Machine-learning estimates, not calculations

1. HfZrO4 (Pc), first-neighbour pair formed by the Li_i defect and C substituting for Zr, an ordered alloy: ML-HSE06 binding energy (positive if they attract) (between neutral defects) 2.13 eV
2. monoclinic HfO2, Be_Hf-N_O pair: ML-predicted HSE06 binding energy of the +3 complex 4.65 eV
3. wurtzite AlN, Sn_Al-Y_Al complex: surrogate HSE06 neutral complex dissociation energy 0.18 eV
4. monoclinic ZrO2, nearest-neighbor pair of a Co_i interstitial and Ti in place of one Zr atom: surrogate HSE06 neutral complex dissociation energy 0.9 eV
5. alpha-Al2O3 (R-3c), Be on Al's site next to interstitial vanadium (V, which isn't a vacancy): ML-estimated HSE06 binding energy (positive if they attract) (Be_Al(-1) + vanadium_i(-1) → Be_Al–vanadium_i(-2)) 0.29 eV
6. crystalline InGaZnO4, with Ga and Zn ordered in rows, V_Ga vacancy beside substitutional Nb on the Zn sublattice: ML-HSE06 binding energy (positive if they attract) (Nb_Zn(+3) + v_Ga(0) → Nb_Zn–v_Ga(+3)) 0.34 eV
7. GaAs, complex formed by As on the Ga site and a vanadium interstitial defect: ML-hybrid DFT (HSE06) association energy (Fermi energy at the conduction band edge, > 0 is attractive) 1 eV
8. β-Ga2O3 (C2/m), complex of Nb substituting for Ga and Zr in place of one Ga atom: ML-estimated HSE06 binding energy for Nb_Ga(+2) + Zr_Ga(+1) → Nb_Ga–Zr_Ga(+3) -0.58 eV